ML estimates for known or invented materials (not first-principles results).

Task: estimate the ML-r2SCAN+rVV10 result for Sb$_2$TeO$_2$ (space group R$\bar{3}$m, rhombohedral) (remark: without LO-TO splitting).
Answer: highest phonon wavenumber at q = 0 (without LO–TO splitting) 456 cm^-1

Q: What does ML-r2SCAN+rVV10 give for a BiNbO$_4$(010)/P(010) stack (remark: this method failed a lab check)?
A: The interface separation energy is 0.30 J m⁻².